Within ML-HSE06 with spin–orbit coupling, InGaSb (In fraction 0.1875)/InAlAs (In fraction 0.625) on In0.75Al0.25As(001) is found to have an estimated band gap E_g of In0.625Al0.375As of 1.04 eV.